Machine-learning estimates, not calculations

ML-r²SCAN+rVV10 run on Ca3BiN(100) (Pm-3m) deposited on lithium hydroxide (001) (P4/nmm) finished: work of separation W_sep = 1.1 J/m²
ML-r²SCAN+rVV10 run on P-3m1 Er2O2Se(01-11) on Fm-3m K2S(110) finished: work of separation W_sep = 0.4 J/m²
ML-r²SCAN+rVV10 run on palladium diantimonide (110) (Pa-3) deposited on platinum(110) (Fm-3m) finished: work of separation W_sep = 3.3 J/m²
ML-r²SCAN+rVV10 run on titanium nitride (100) (Fm-3m) deposited on potassium cuprate(III) (010) (Cmcm) (remark: this method failed a lab check: work of separation) finished: work of separation W_sep = 0.3 J/m²